Approximate values from a learned model (not simulated directly)

[ML-HSE06 hybrid DFT] tetragonal Zr8Ni8SnTe2Se16 (I-4, no. 82): predicted band gap = 0.8 eV
[ML-HSE06 hybrid DFT] NdClF2 (R-3m) (remark: 4f levels left out): predicted band gap = 7.2 eV
[ML-GW (G₀W₀@r2SCAN)] rhombohedral Zn2(BO3)Cl (R-3c, no. 167): predicted band gap = 6.6 eV
[ML-DD-r2SCANH] AsSi64 (R-3m): predicted band gap = 0.8 eV
[ML-HSE06 hybrid DFT] tetragonal La2NiAlO6 (I-4, no. 82): predicted band gap = 1.8 eV
[ML-HSE06 hybrid DFT] tetragonal Cr2Np (I4/mmm, no. 139): predicted band gap = 0.0 eV
[ML-HSE06 hybrid DFT] trigonal NbOBr (P3m1, no. 156): predicted band gap = 1.3 eV
[ML-HSE06 hybrid DFT] rhombohedral PtRhMg3 (R-3m, no. 166): predicted band gap = 0.0 eV